Learned estimates of DFT results for materials that may not exist.

crystal	symmetry	case	functional	remark	result
Ba₂BiV₃O₁₁	P1̄	vanadium-on-Bi antisite, in the growth that favours it most	ML-r²SCAN with HSE06 band edges	further charges may be stable	formation energy (E_F = E_g/2) 0.61 eV
YCu6In6	Immm	-	ML-r²SCAN	-	heat of formation -0.20 eV/atom
a-SiO₂/(Ag,Ta)O_x/a-HfO₂ (Ag:Ta = 75:25 in the interlayer)	-	-	ML-r²SCAN	a learned potential made the glass; this method failed a lab check; the HfO2 is largely crystalline	threshold voltage shift -0.857 V
Ca₂Ni₂O₅	Pbam	-	ML-r²SCAN+U	-	heat of formation -1.96 eV/atom
Pbam Y4C5(010) on R-3m KLaS2(0001), fit 2	-	-	ML-r²SCAN+rVV10 with HSE06 band edges	this method failed a lab check	electron injection barrier 0.68 eV
amorphous Si62Rh38 oxynitride with 18% N	-	-	ML-HSE06	a learned potential made the glass	estimated E_gap (incl. tail states) 3.44 eV
Be3Bi2P4	Pmn21	-	ML-r²SCAN+rVV10	-	shear modulus G 42.3 GPa
Cs₂AgYBr₆	Fm3̄m	-	ML-r²SCAN+rVV10	-	electron band mass 0.63 m_0